Estimated by a model fitted to DFT

{"compound": "cubic ThN(100) grown on rhombohedral Ti₅Al₂C₃(0001)", "method": "estimated r2SCAN+rVV10", "work of separation [J/m²]": 2.34}
{"compound": "tetragonal Ta₃B₂(100) grown on cubic Ir₂P(110)", "method": "estimated r2SCAN+rVV10", "work of separation [J/m²]": 4.87}
{"compound": "cubic ScPd₃(100) grown on rhombohedral KBrO₃(112̄0)", "method": "estimated r2SCAN+rVV10", "remark": "this method failed a lab check: work of separation", "work of separation [J/m²]": 3.89}
{"compound": "monoclinic PrCuS₂(001) grown on orthorhombic ScAlN₂(010) [wurtzite (10-10)]", "method": "estimated r2SCAN+rVV10", "work of separation [J/m²]": 1.4}
{"compound": "tetragonal Hf₂Si(001) grown on cubic V(100)", "method": "estimated r2SCAN+rVV10", "work of separation [J/m²]": 4.79}
{"compound": "tetragonal Nb₃Si₂(100) grown on cubic Ir(110)", "method": "estimated r2SCAN+rVV10", "work of separation [J/m²]": 5.76}
{"compound": "I4/mmm NbGa3(001) on I-42d CuGaSe2(110)", "method": "estimated r2SCAN+rVV10", "remark": "this method failed a lab check: work of separation", "work of separation [J/m²]": 1.39}
{"compound": "P63/mmc Ti3AlC2(0001) on Fm-3m TiC(100)", "method": "estimated r2SCAN+rVV10", "work of separation [J/m²]": 4.03}